Machine-learning estimates, not calculations

{"formula": "GaF3(0001) with a TiGe2(010) overlayer", "xc": "ML-estimated r2SCAN+rVV10", "remark": "this method failed a lab check: work of separation", "work per unit area to separate the interface into two free surfaces [J m-2]": 1.7}
{"formula": "PtO2(100) with a CaTiO3(001) overlayer", "xc": "ML-estimated r2SCAN+rVV10", "work per unit area to separate the interface into two free surfaces [J m-2]": 2.2}
{"formula": "P4/mmm BaNb7O9(001) on I4/mmm ZrH2(101)", "xc": "ML-estimated r2SCAN+rVV10", "work per unit area to separate the interface into two free surfaces [J m-2]": 1.3}
{"formula": "Cmcm Nb2B3(111) on I4/mmm TiAl3(101)", "xc": "ML-estimated r2SCAN+rVV10", "work per unit area to separate the interface into two free surfaces [J m-2]": 3.5}
{"formula": "LiZn(111) with a PrMg(100) overlayer", "xc": "ML-estimated r2SCAN+rVV10", "work per unit area to separate the interface into two free surfaces [J m-2]": 1.4}
{"formula": "Ge(111) with a SrZn2As2(0001) overlayer", "xc": "ML-estimated r2SCAN+rVV10", "work per unit area to separate the interface into two free surfaces [J m-2]": 1.4}
{"formula": "Ba3SnO(111) with a LiZn(111) overlayer", "xc": "ML-estimated r2SCAN+rVV10", "work per unit area to separate the interface into two free surfaces [J m-2]": 1}
{"formula": "Ga2S3(010) with a NbAs(001) overlayer", "xc": "ML-estimated r2SCAN+rVV10", "remark": "this method failed a lab check: work of separation", "work per unit area to separate the interface into two free surfaces [J m-2]": 1.9}
{"formula": "NaI(110) with an Ag2SO4(011) overlayer", "xc": "ML-estimated r2SCAN+rVV10", "work per unit area to separate the interface into two free surfaces [J m-2]": 0.7}
{"formula": "InSe(0001) (P-6m2) with a PbI2(0001) [4H polytype] overlayer", "xc": "ML-estimated r2SCAN+rVV10", "work per unit area to separate the interface into two free surfaces [J m-2]": 0.2}
{"formula": "V8N(100) with a TbMg(100) overlayer", "xc": "ML-estimated r2SCAN+rVV10", "work per unit area to separate the interface into two free surfaces [J m-2]": 3.3}
{"formula": "TiTc(110) with a LuS(100) overlayer", "xc": "ML-estimated r2SCAN+rVV10", "work per unit area to separate the interface into two free surfaces [J m-2]": 2.3}
{"formula": "La(111) on Si3N4(0001) (β-silicon nitride structure)", "xc": "ML-estimated r2SCAN+rVV10", "remark": "this method failed its lab check", "reversible work per unit area to separate the interface into two free surfaces [J m-2]": 2.8}
{"formula": "Nb3S4(10-10) with a Nb3Si2(110) overlayer", "xc": "ML-estimated r2SCAN+rVV10", "work per unit area to separate the interface into two free surfaces [J m-2]": 2.9}
{"formula": "LuS(100) with an Ac(100) overlayer", "xc": "ML-estimated r2SCAN+rVV10", "work per unit area to separate the interface into two free surfaces [J m-2]": 1.1}
{"formula": "P63/mmc Tl(10-11) on I41/amd Sn(101)", "xc": "ML-estimated r2SCAN+rVV10", "work per unit area to separate the interface into two free surfaces [J m-2]": 1}